Machine-learning estimates (not calculations):

ordered PtNBr<sub>0.5</sub>Cl<sub>0.5</sub> in No. 25 by ML-HSE06 hybrid DFT => estimated band gap E<sub>g</sub> 1.09 eV
Zr<sub>2</sub>Pd<sub>2</sub>GaBi in No. 122 by ML-r2SCAN meta-GGA => heat of formation -0.71 eV/atom
non-crystalline Sr<sub>0.48</sub>B<sub>0.28</sub>Al<sub>0.21</sub>Si<sub>0.03</sub>O<sub>1.275</sub> by ML-r2SCAN meta-GGA (remark: a learned potential made the glass) => static relative permittivity 9.6
Ta<sub>3</sub>CuGe<sub>3</sub>O<sub>12</sub> in No. 148 by ML-DFT (PBEsol) => estimated band gap E<sub>g</sub> 1.37 eV
Bi<sub>25</sub>AlO<sub>39</sub> in No. 1, (010)-oriented surface by ML-r²SCAN+U => surface energy γ 0.46 J m-2
ordered Hf<sub>0.5</sub>Zr<sub>0.2</sub>Ti<sub>0.3</sub>Ag in No. 146, (01-18)-oriented surface by an ML model of the study of adsorption in HSE06+D4 (starting from r²SCAN's structures) => E<sub>ads</sub>(S) from HSE06+D4 -3.72 eV
BaSm<sub>2</sub>GeSe<sub>4</sub>S<sub>2</sub> in No. 3 by ML-r²SCAN+rVV10 => average electron effective mass 0.62 mₑ
Al with Zr in solid solution (500 K) by ML-r2SCAN meta-GGA => ΔG<sub>seg</sub> at grain boundaries -0.45 eV
NaN<sub>3</sub>(01-12) (R-3m)/Bi<sub>2</sub>TeO<sub>6</sub>(010) (Cmce) heterointerface by ML-r²SCAN+rVV10 with HSE06 band edges => VBO (NaN<sub>3</sub> relative to Bi<sub>2</sub>TeO<sub>6</sub>) 0.43 eV
non-crystalline Ga<sub>0.2</sub>Ag<sub>0.08</sub>Se<sub>0.72</sub> by ML-r²SCAN with HSE06's shift (remark: a learned potential made the glass; this method failed a lab check) => estimated Tauc optical gap 1.08 eV
Al0.0625Ga0.9375As/Ge on GaAs(001) by ML-HSE06 + SOC (remark: this method failed a lab check) => VBO (Al<sub>0.0625</sub>Ga<sub>0.9375</sub>As relative to Ge) -0.61 eV
non-crystalline Al<sub>0.65</sub>Zr<sub>0.35</sub>O<sub>1.675</sub> by ML-r2SCAN meta-GGA (remark: a learned potential made the glass) => static relative permittivity 13.8